# A fitted model's guesses for possibly hypothetical materials (not calculations)

Crystal, Functional, Remark, Interfacial work of separation [J m-2]
cubic HfO₂(111) covered by cubic Cs(110), ML-r2SCAN+rVV10, this method failed a lab check, 0.3